Surrogate-model predictions

{"formula": "MgAl2O4 (001) with a TiN (001) overlayer", "xc": "ML-predicted r²SCAN+rVV10", "remark": "this method failed a lab check: a work of adhesion's change between two substrates", "work of separation [J/m²]": 2.21}
{"formula": "orthorhombic SrSi6N8 (110) on tetragonal LaCuOSe (101)", "xc": "ML-predicted r²SCAN+rVV10", "work of separation [J/m²]": 1.44}
{"formula": "orthorhombic Ba2ZnAs2 (010) on cubic CdTe (110)", "xc": "ML-predicted r²SCAN+rVV10", "work of separation [J/m²]": 0.5}
{"formula": "Pnma IrSi(101) on P6222 CrSi2(10-10)", "xc": "ML-predicted r²SCAN+rVV10", "remark": "this method failed a lab check: work of separation", "work of separation [J/m²]": 3.38}
{"formula": "NaCl-type ThP (100) on tetragonal Mn2Au (110)", "xc": "ML-predicted r²SCAN+rVV10", "work of separation [J/m²]": 1.9}
{"formula": "cubic Laves phase YRh2 (100) on orthorhombic MoO3 (100)", "xc": "ML-predicted r²SCAN+rVV10", "remark": "this method failed a lab check: work of separation", "work of separation [J/m²]": 3.09}
{"formula": "Ti-terminated Ti2SC (0001) with an Al3Sc (111) overlayer", "xc": "ML-predicted r²SCAN+rVV10", "remark": "this method has passed no lab check, and failed one on pairs that react", "work of separation [J/m²]": 3.49}
{"formula": "Im-3m V(111) on Fddd TiGe2(010)", "xc": "ML-predicted r²SCAN+rVV10", "work of separation [J/m²]": 4.2}
{"formula": "orthorhombic NiSi (001) on cubic AuZn (110)", "xc": "ML-predicted r²SCAN+rVV10", "work of separation [J/m²]": 2.58}
{"formula": "cubic TiPtGe (100) on cubic BaZrO3 (100)", "xc": "ML-predicted r²SCAN+rVV10", "work of separation [J/m²]": 1.47}
{"formula": "hexagonal Ho (10-10) on CuAu-type NbIr (101)", "xc": "ML-predicted r²SCAN+rVV10", "work of separation [J/m²]": 3.67}
{"formula": "A15 Nb3Te (110) on γ-Mg2GeO4 (110)", "xc": "ML-predicted r²SCAN+rVV10", "remark": "this method failed a lab check: work of separation", "work of separation [J/m²]": 2.59}
{"formula": "orthorhombic LaRh (010) on tetragonal TiAlN2 (110) [rock salt (100)]", "xc": "ML-predicted r²SCAN+rVV10", "work of separation [J/m²]": 1.82}
{"formula": "orthorhombic AgCuS (100) on wurtz-stannite AgCd2GaS4 (010)", "xc": "ML-predicted r²SCAN+rVV10", "work of separation [J/m²]": 0.71}
{"formula": "Y2Si2O7 (110) with a La (001) overlayer", "xc": "ML-predicted r²SCAN+rVV10", "remark": "this method failed a lab check: a work of adhesion's change between two substrates", "work of separation [J/m²]": 1.17}
{"formula": "I222 Ag2BaSnS4(100) on R-3m Sb2Te2Se(0001)", "xc": "ML-predicted r²SCAN+rVV10", "work of separation [J/m²]": 0.29}
{"formula": "tetragonal CuAu (110) on monoclinic NbSb2 (001)", "xc": "ML-predicted r²SCAN+rVV10", "work of separation [J/m²]": 2.58}
{"formula": "orthorhombic MoGe2 (001) on tetragonal AgAuF4 (110)", "xc": "ML-predicted r²SCAN+rVV10", "remark": "this method failed a lab check: work of separation", "work of separation [J/m²]": 2.31}
{"formula": "tetragonal Cu2ZnGeSe4 (001) on rhombohedral LaAlO3 (01-12)", "xc": "ML-predicted r²SCAN+rVV10", "work of separation [J/m²]": 1.32}
{"formula": "D0a Cu3Al (021) on orthorhombic WTe2 (001)", "xc": "ML-predicted r²SCAN+rVV10", "work of separation [J/m²]": 0.79}
{"formula": "orthorhombic CsO (010) on monoclinic ZrS3 (001)", "xc": "ML-predicted r²SCAN+rVV10", "work of separation [J/m²]": 0.43}
{"formula": "t-HfO2 (001) on B3 BeTe (100)", "xc": "ML-predicted r²SCAN+rVV10", "work of separation [J/m²]": 1.13}
{"formula": "cubic Cu3Au (100) on orthorhombic NiSi (011)", "xc": "ML-predicted r²SCAN+rVV10", "work of separation [J/m²]": 3.36}
{"formula": "I41/amd Sn(110) on Cmcm Zr3AlN(001)", "xc": "ML-predicted r²SCAN+rVV10", "work of separation [J/m²]": 2.24}
{"formula": "hexagonal Ti (10-11) on trigonal SiO2 (10-10)", "xc": "ML-predicted r²SCAN+rVV10", "remark": "this method failed a lab check: work of separation", "work of separation [J/m²]": 3.89}
{"formula": "face-centered cubic Al (100) on cubic Ir3Ge7 (100)", "xc": "ML-predicted r²SCAN+rVV10", "work of separation [J/m²]": 2.04}
{"formula": "3C-Ag (100) on hexagonal BaAg5 (0001)", "xc": "ML-predicted r²SCAN+rVV10", "work of separation [J/m²]": 2.04}
{"formula": "P6/mmm NbB2(10-11) on R-3c FeBO3(10-14)", "xc": "ML-predicted r²SCAN+rVV10", "remark": "this method failed a lab check: work of separation", "work of separation [J/m²]": 1.45}
{"formula": "LiF (110) with an Au (001) overlayer", "xc": "ML-predicted r²SCAN+rVV10", "remark": "this method failed a lab check: a work of adhesion's change between two substrates", "work of separation [J/m²]": 0.5}
{"formula": "CuAu-I-type MnPt (110) on cubic ZnSe (110)", "xc": "ML-predicted r²SCAN+rVV10", "remark": "this method failed a lab check: work of separation", "work of separation [J/m²]": 1.34}
{"formula": "trigonal BaMg2As2 (10-11) on hexagonal GaN (10-10)", "xc": "ML-predicted r²SCAN+rVV10", "work of separation [J/m²]": 0.97}
{"formula": "rutile-type IrO2 (100) on trigonal CaMg2N2 (0001)", "xc": "ML-predicted r²SCAN+rVV10", "remark": "this method failed a lab check: work of separation", "work of separation [J/m²]": 1.85}